Estimated by a model fitted to DFT

crystal	theory	remark	result
body-centered cubic Na(100)/cubic LaRu2(100)	surrogate r2SCAN+rVV10	-	separation work 1.18 J/m²
AlB2-type ThNi2(0001)/tetragonal CuAl2(110)	surrogate r2SCAN+rVV10	-	separation work 4.16 J/m²
Sr(001) on Sc-ended ScB2(0001) (aluminium diboride structure)	surrogate r2SCAN+rVV10	this method has passed no lab check, and failed one on pairs that react	ideal work of separation (W_sep) 1.28 J/m²
Pbcn FeAl3Si2(100) on P63/mmc Zr(10-11)	surrogate r2SCAN+rVV10	-	separation work 3.51 J/m²
CuAu-type NbIr(110)/orthorhombic YCuS2(100)	surrogate r2SCAN+rVV10	this method failed a lab check: work of separation	separation work 2.01 J/m²
cubic CoSi2(111)/orthorhombic IrSi(101)	surrogate r2SCAN+rVV10	-	separation work 3.18 J/m²
bcc Cr(110)/tetragonal CoPt(100)	surrogate r2SCAN+rVV10	-	separation work 4.93 J/m²
face-centered cubic Pt(111)/orthorhombic ZrGe2(021)	surrogate r2SCAN+rVV10	-	separation work 3.77 J/m²
Mn5Si3-type Ti5Si3(10-10)/orthorhombic CaTi2O4(001)	surrogate r2SCAN+rVV10	-	separation work 2.77 J/m²
orthorhombic ZrPtGe(001)/orthorhombic HfSi(001)	surrogate r2SCAN+rVV10	-	separation work 3.34 J/m²
P-3m1 Ag2F(01-11) on I-42d AgAlTe2(101)	surrogate r2SCAN+rVV10	this method failed a lab check: work of separation	separation work 0.93 J/m²
tetragonal TaO2(100)/tetragonal CaMoO4(112)	surrogate r2SCAN+rVV10	this method failed a lab check: work of separation	separation work 1.22 J/m²
hexagonal NdGa2(10-11)/delafossite PtCoO2(01-12)	surrogate r2SCAN+rVV10	-	separation work 2.63 J/m²
Pnma Cr3C2(001) on P63/mcm Zr5Ge3(10-10)	surrogate r2SCAN+rVV10	-	separation work 4.2 J/m²
tetragonal Hf2Si(211)/trigonal MgI2(0001)	surrogate r2SCAN+rVV10	this method failed a lab check: work of separation	separation work 0.35 J/m²
anti-ThCr2Si2-type Gd2BiO2(001)/trigonal AgScSe2(10-14)	surrogate r2SCAN+rVV10	this method failed a lab check: work of separation	separation work 2.11 J/m²
Ce(111) bonded to rock salt-structured KBr(110)	surrogate r2SCAN+rVV10	this method failed a lab check: a work of adhesion's change between two substrates	ideal work of separation (W_sep) 0.49 J/m²
antifluorite Rh2P(110)/cubic LaZn(110)	surrogate r2SCAN+rVV10	-	separation work 3.22 J/m²
orthorhombic Fe3C(010)/hcp Er(0001)	surrogate r2SCAN+rVV10	-	separation work 3.24 J/m²
fcc Cu(111)/cubic ScB12(100)	surrogate r2SCAN+rVV10	-	separation work 2.93 J/m²
Cu3Au-type HfIr3(111)/hexagonal YGa2(0001)	surrogate r2SCAN+rVV10	-	separation work 3.7 J/m²
orthorhombic YGe(001)/orthorhombic CsS(101)	surrogate r2SCAN+rVV10	this method failed a lab check: work of separation	separation work 1.24 J/m²
β-Ta2N(0001)/orthorhombic Sr2Si(100)	surrogate r2SCAN+rVV10	this method failed a lab check: work of separation	separation work 1.61 J/m²
cubic PdCu3(100)/orthorhombic Nb5B6(010)	surrogate r2SCAN+rVV10	-	separation work 3.99 J/m²
hexagonal Co(10-11)/rhombohedral Sb(0001)	surrogate r2SCAN+rVV10	-	separation work 1.54 J/m²
tetragonal Zr2Ni(211)/tetragonal Ni2B(110)	surrogate r2SCAN+rVV10	-	separation work 4.8 J/m²
I41/amd BaCu2O2(001) on P4mm PbTiO3(100)	surrogate r2SCAN+rVV10	-	separation work 2.48 J/m²
cubic TiRu(100)/tetragonal CuBSe2(101)	surrogate r2SCAN+rVV10	this method failed a lab check: work of separation	separation work 2.85 J/m²
trigonal La2O3(01-11)/monoclinic AlNbO4(001)	surrogate r2SCAN+rVV10	-	separation work 1.21 J/m²
P-4m2 AlInAs2(100) [zincblende (110)] on Cmcm AgCuS(010)	surrogate r2SCAN+rVV10	-	separation work 0.92 J/m²
cubic RuAl(100)/B1 HoN(100)	surrogate r2SCAN+rVV10	this method failed a lab check: work of separation	separation work 3.27 J/m²
CaCu5-type ThIr5(0001)/cubic TaIr3(111)	surrogate r2SCAN+rVV10	-	separation work 5.8 J/m²